Estimates, from a fitted model

Table. ML-estimated forbidden gap [electron volts].
Al0.9B0.1H3: 4.23
Cs2HgSe1.92S0.08H4O2: 2.33
AlCo3Ag3F12: 4.00
RbCdSbSe3 (P21/c): 1.76
In0.93Ga0.07P: 1.45
CaSn0.75Ge0.25S2: 2.00
Ta2GeO6 (C2/m): 2.92
Ba2LiAg3S5: 1.35
CdH4Ge0.4C2.6SBrN3 (P21/c): 3.67
Tl1.6Cs0.4InGaTe4: 1.02
Sr0.97Ba0.03HCl: 4.76
K0.6Li1.4MnO3 (C2/m): 1.87
O0.64Cl0.36: 3.90
Ba0.07Sr0.93Si2: 0.66
Be3TeS2: 3.31
Na16Nb2N8O: 2.12
K3H4CO4: 5.49
Ge0.9956Te0.8S0.2 (Fm-3m): 0.60
GeTe0.3Se0.7: 0.70
NdRuS2O: 0.66
KVCuO4 (Imma): 1.76
LaBaPO (P4/nmm): 1.49
TiAl2O8: 3.95
Li2TeI6: 1.67
HN2Ta: 2.24